Output of a DFT surrogate for materials that may not exist.

ML-DFT-r2SCAN run on Mo3Ir4Ga in P2/m, no. 10 finished: bulk modulus B = 303 GPa
ML-DFT-r2SCAN run on Li2N2F(10-1) surface in C2/m, no. 12 finished: surface energy σ = 0.34 J m⁻²
ML-DFT-r2SCAN run on LiCu2Se2 in P-4m2, no. 115 finished: ρ(300 K) = 39.6 micro-ohm cm
ML-DFT-HSE06 run on FeGeO3 in P-31m finished: clamped-ion dielectric permittivity ε(∞) = 3.67
ML-DFT-r2SCAN run on Mn2RuRh(113) surface in P4/mmm, no. 123 finished: WF = 4.41 eV
ML-r2SCAN+U and HSE06 run on Sr2MnRu2O8 in I-4c2, no. 120 finished: static dielectric constant ε0 = 20.5
ML-r2SCAN+rVV10 run on amorphous Mg0.53Hf0.33Zr0.14O1.143N0.218 (remark: a learned potential made the glass) finished: density = 6.09 g cm⁻³
ML-r2SCAN+rVV10 run on Cs2K5O2I3 in I4/mmm, no. 139 finished: mh = 2.16 mₑ
ML-DFT-r2SCAN run on yttrium in contact with aluminum arsenide (001) finished: interface energy per unit area = -2.30 J m⁻²
ML-DFT-r2SCAN run on Cr10N9 in P-6m2 finished: formation energy per atom = -0.60 eV/atom
ML-DFT-r2SCAN run on Ru2VSi in I4/m finished: predicted E_gap = 0.00 eV
ML-DFT-r2SCAN run on amorphous Si49Ir27Al24 (remark: a learned potential made the glass; the modulus is about 15% above a fully relaxed glass's) finished: Young's modulus = 140 GPa
ML-HSEsol run on Mg15HgTe8Se8 in C2, no. 5 finished: formation energy per atom = -1.14 eV/atom
ML-r2SCAN+rVV10 run on HfSnBr6 in P-31c, no. 163 finished: mh = 2.23 mₑ
ML-DFT-r2SCAN run on BaMg2P2 in I4/mmm, no. 139 finished: effective mass of electrons = 0.36 mₑ
ML-DFT-HSE06 run on Ca2ScTa7Tl4O23 in C2/m, no. 12 finished: clamped-ion dielectric permittivity ε(∞) = 4.92
ML-DFT-r2SCAN run on NbPt2 in contact with Cd2SeTe(110) finished: interface energy per unit area = 1.20 J m⁻²
an ML model of a learned potential run on amorphous Al55As45 oxynitride with 10% N finished: density = 3.46 g cm⁻³
ML-DFT-r2SCAN run on SrY2Se4(012) surface in P2/c, no. 13 finished: ionization potential = 5.46 eV
an ML model of a dielectric-dependent hybrid+SOC run on Sr0.5Pb0.5Zr0.5Sn0.5O3/K0.5Ag0.5Ta0.75Sb0.25O3 on SrTiO3(001) (remark: this method failed a lab check) finished: VBM of Sr0.5Pb0.5Zr0.5Sn0.5O3 relative to K0.5Ag0.5Ta0.75Sb0.25O3 = 0.84 eV
ML-DFT-r2SCAN run on orthorhombic Rb2MoO4(011) surface in Pnma, no. 62, from the bulk band edges finished: ionization potential = 6.27 eV
an ML model of a learned potential run on amorphous Sb29S57Te14 finished: density = 4.23 g cm⁻³
ML-DFT-HSE06 run on Sr2CePuO6 in P21/c, no. 14 finished: clamped-ion dielectric permittivity ε(∞) = 4.16
ML-DFT-r2SCAN run on Cu host with Y solute at T = 400 K finished: ΔG_seg at grain boundaries = -1.47 eV
ML-r2SCAN+rVV10 run on UB2 in P6/mmm, (0001) surface finished: WF = 3.21 eV
ML-HSE06+SOC run on interface of In0.0625Al0.0625Ga0.875N with Mg0.375Cd0.125Zn0.5O on ZnO(10−10) (remark: this method failed a lab check) finished: CBM of Mg0.375Cd0.125Zn0.5O relative to In0.0625Al0.0625Ga0.875N = -0.07 eV
ML-r2SCAN+rVV10 run on scandium trialuminide (111)/calcium fluoride (111) (remark: this method failed a lab check) finished: work of separation (WoS) = 0.44 J m⁻²
ML-DFT-HSE06 run on K3Zr3InCu3F22 in Cmcm, no. 63 finished: predicted E_gap = 0.03 eV
ML-r2SCAN with HSE06 band edges run on ZnGeO3 in R3c, no. 161, Li_Zn (remark: further charges may be stable) finished: (0/-) acceptor level above the valence band = 0.74 eV
an ML model of a dielectric-dependent hybrid+SOC run on CaSnO3/NaTa0.25Nb0.75O3 on CaSnO3(001) (remark: this method failed a lab check) finished: VBM of CaSnO3 relative to NaTa0.25Nb0.75O3 = -0.73 eV
ML-DFT-r2SCAN run on Nb3Fe6Se9S4 in P21/m, no. 11 finished: Drude plasma frequency = 0.64 eV
ML-r2SCAN+rVV10 run on amorphous Sb10Ge61Te29 (remark: a learned potential made the glass) finished: energy of formation ΔEf = 0.12 eV/atom